Surrogate-model predictions

Task: estimate the surrogate r²SCAN+rVV10 result for R-3m MgCN2(01-12) on Fm-3m ScN(100).
Answer: work of separation W_sep 0.98 J/m^2

Task: estimate the surrogate r²SCAN+rVV10 result for hexagonal NbN (10-11) on top of Nb₅Te₄ (110).
Answer: work of separation W_sep 1.93 J/m^2

Task: estimate the surrogate r²SCAN+rVV10 result for NiAl (110) on InTaO₄ (−111) (remark: this method failed a lab check: a work of adhesion's change between two substrates).
Answer: work of separation W_sep 1.28 J/m^2

Q: What does surrogate r²SCAN+rVV10 give for NdCd (110) on top of YPt₂ (110)?
A: The work of separation W_sep is 3.07 J/m^2.

Task: estimate the surrogate r²SCAN+rVV10 result for Nb₃Sn (100) on top of Hf₂Te (001).
Answer: work of separation W_sep 1.89 J/m^2

Q: What does surrogate r²SCAN+rVV10 give for AlInP₂ (100) [zincblende (110)] on top of SmSF (001)?
A: The work of separation W_sep is 0.77 J/m^2.

Task: estimate the surrogate r²SCAN+rVV10 result for InGaSb₂ (001) [zincblende (100)] on top of cubic PbTiO₃ (100).
Answer: work of separation W_sep 0.78 J/m^2

Q: What does surrogate r²SCAN+rVV10 give for Fe₄N (100) on top of Mg (10-10)?
A: The work of separation W_sep is 2.55 J/m^2.

Q: What does surrogate r²SCAN+rVV10 give for LaVO₄ (010) on top of rhombohedral BaTiO₃ (11-20)?
A: The work of separation W_sep is 1.55 J/m^2.

Q: What does surrogate r²SCAN+rVV10 give for TiIr₃ (110) on top of AlSb (110) (remark: this method failed a lab check: work of separation)?
A: The work of separation W_sep is 3.12 J/m^2.

Q: What does surrogate r²SCAN+rVV10 give for Yb (100) on top of hexagonal BN (0001) (remark: this method failed a lab check: work of separation)?
A: The work of separation W_sep is 0.62 J/m^2.

Q: What does surrogate r²SCAN+rVV10 give for SrTl (110) on top of Ag₂SO₄ (001) (remark: this method failed a lab check: work of separation)?
A: The work of separation W_sep is 1.62 J/m^2.

Task: estimate the surrogate r²SCAN+rVV10 result for Nb₅Te₄ (100) on top of Sr₃SiO (100) (remark: this method failed a lab check: work of separation).
Answer: work of separation W_sep 0.66 J/m^2

Q: What does surrogate r²SCAN+rVV10 give for Ta (110) on BaF₂ (111) (remark: this method failed a lab check: a work of adhesion's change between two substrates)?
A: The work of separation W_sep is 0.79 J/m^2.

Task: estimate the surrogate r²SCAN+rVV10 result for Nb₄AlC₃ (0001) on top of Hf₂Ge (211).
Answer: work of separation W_sep 4.18 J/m^2

Task: estimate the surrogate r²SCAN+rVV10 result for NaMgF₃ (010) on top of La₂Sn₂O₇ (100).
Answer: work of separation W_sep 0.89 J/m^2